Ba2SrGe2O7 (space group Cm); ML-DFT (r2SCAN); electron effective mass 0.46 m_e
SrAl2Te4 (space group I422); ML-r2SCAN+rVV10 (remark: without LO-TO splitting); highest zone-center phonon 355 cm-1
P63/mmc Ru(10-11) on Pnnm FeP2(001); ML-r2SCAN+rVV10 (remark: this method failed a lab check); work of separation 4.63 J/m²
film of tetragonal TeO2(101) on cubic InAs(110); ML-r2SCAN+rVV10 with HSE06 band edges; valence offset (film less substrate) -2.15 eV